Estimates for ideal, clean interfaces

Crystal & Method & Remark & Work of separation [J/m²] \\
\hline
Pm-3m HfIr3(111) on Pnma SrZnO2(001) & surrogate r2SCAN+rVV10 & this method failed a lab check: work of separation & 2.21 \\
Cr3C2(001)/Co3O4(100) stack & surrogate r2SCAN+rVV10 & this method failed a lab check: work of separation & 4.54 \\